Rough figures, taken from calculations and perturbed at random.

The approximate r2SCAN (Ansatz, on a learned potential's structure, mesh ang: 32) result for the E_seg per defect of a Σ13(510) grain boundary in Mo with S for its roomy atom is -0.92 eV.
Approximate DFT-r2SCAN puts the migration barrier ΔEm in all three dimensions (upper limit) for interstitial Cu diffusion in monoclinic HfO₂ (q = +1) at 3.0 eV.
If approximate DFT-r2SCAN is used for interstitial F diffusion in ordered ferroelectric Hf₀.₅Zr₀.₅O₂ (q = -1), the resulting upper bound to the energy barrier for 2D migration in the (0 1 0) plane is about 1.0 eV.
For reference, the approximate DFT-r2SCAN barrier to migration in the [0 0 1] direction for As migration by the vacancy mechanism in Si2N2O (Cmc21, orthorhombic, on N's site, paired with a vacancy of N, charge +1) (remark: The program warned of excitonic_instability at the lowest form or on the highest hop, so an electronic state may not be the lowest; At the highest saddle the closed shell isn't the lowest electronic state) is about 4.06 eV.
Note on substitutional P neighboring a H interstitial defect (P_Si–Hᵢ) in Si: metastable ε(+/2+) − Ev with approximate DFT-HSE06 is about 0.71 eV.
The approximate DFT-r2SCAN functional places the E_seg (relative to bulk InP) for Cu_i at the In₀.₅Al₀.₅As/InP(001) heterointerface (0.72×10¹⁴/cm²) at -0.03 eV.
Method: approximate HSE06 + spin-orbit coupling; property: hole barrier from the first layer into the second layer; structure: the Al₀.₂₅Ga₀.₇₅As₀.₈₁₂₅P₀.₁₈₇₅/In₀.₃₁₂₅Al₀.₃₇₅Ga₀.₃₁₂₅As₀.₈₁₂₅P₀.₁₈₇₅ heterojunction, coherently strained to (110)-oriented GaAs; value: 0.04 eV.
Our approximate DFT-HSE06 estimate of the barrier to migration in the [0 1 0] direction for interstitial Br diffusion in ordered crystalline InGaZnO₄ (q = -1) (remark: r2SCAN's barrier changed by -0.40 eV from the smaller supercell to the larger, so it may not be converged in the cell's size; In r2SCAN another form that isn't compact lies up to 0.2 eV below the one that the barrier counts from) is 1.16 eV.
As for substitutional Si on the Ge site at the GaAs/Ge(110) interface (1.46×10¹⁴/cm²), the ΔE_seg (bulk Ge → interface) with approximate DFT-HSE06 comes out at about -0.05 eV.
Q: What is the approximate DFT-r2SCAN band line-up shift (Si₀.₇₅Ge₀.₂₅ minus Si) for N substituting for Ge or Si at the Si₀.₇₅Ge₀.₂₅/Si(001) heterointerface (0.84×10¹⁴/cm²) (remark: another sort of site lies lower; the alloy is an ordered stand-in; a nearly equal site gives another shift)? A: about 0.04 eV.
We consider C substituting for As or P at the In₀.₅Ga₀.₅As/InP(001) interface (0.72×10¹⁴/cm²), for which the approximate DFT-r2SCAN E_seg (relative to bulk In₀.₅Ga₀.₅As) is 0.10 eV.
The approximate DFT-HSE06 data give the association energy (neutral defects, energy released on pairing) for N on Se's site next to interstitial H in 2H-WSe2 (P63/mmc) as about 3.55 eV.
The approximate DFT-r2SCAN value of the shift in band alignment of Al₀.₂₅Ga₀.₇₅As with respect to GaAs for N in place of As at the interface of Al0.25Ga0.75As on GaAs(001) (0.78×10¹⁴ per cm²) is about 0.03 eV.
Checked the approximate HSE06 + spin-orbit coupling hole barrier from the first layer into the second layer for the gallium arsenide/AlSb₀.₂₅As₀.₇₅ heterojunction, coherently strained to (110)-oriented GaAs and got about 0.3 eV.
Method: approximate DFT-r2SCAN; property: migration barrier ΔEm in all three dimensions (upper limit); structure: interstitial S diffusion in ordered zinc-blende In₀.₅Ga₀.₅As (q = 0); value: 1.35 eV.
Checked the approximate HSE06 + spin-orbit coupling hole barrier from the first layer into the second layer for the InP₀.₈₇₅As₀.₁₂₅/In₀.₆₈₇₅Al₀.₃₁₂₅As₀.₇₅P₀.₂₅ heterojunction, coherently strained to (001)-oriented InP and got -0.10 eV.
Property: metastable Ec − ε(3-/2-); system: substitutional As on the Si site neighboring substitutional C on the O site (AsSi–CO) in low quartz (SiO₂) (remark: As_Si–C_O(-3) has rearranged away from the named sites; the host may rearrange around As_Si–C_O(-3); As_Si–C_O(-3) may not be converged; As_Si–C_O can rearrange into a lower defect); approximate DFT-HSE06 value: 1.32 eV.
